## Zn0.375Cd0.625Se/Hg0.4375Zn0.5625S on Zn0.25Cd0.75Se(001)
ML-HSE06 + SOC results
remark: this method failed a lab check
barrier height for holes going from Zn0.375Cd0.625Se to Hg0.4375Zn0.5625S: 0.00 eV

## CaAlBO4 (P2/c)
ML-HSE results
predicted band gap E_g: 6.70 eV

## monoclinic HfSe3(10-1)/cubic CsF(110) heterostructure, coincidence cell 3
ML-r2SCAN+rVV10 with HSE06 band edges results
barrier height for holes going from HfSe3 to CsF: 3.23 eV

## Pm-3m HoMg(100) on Fm-3m Fe3Al(110)
ML-r2SCAN+rVV10 results
remark: this method failed a lab check
work of separation: 2.95 J/m^2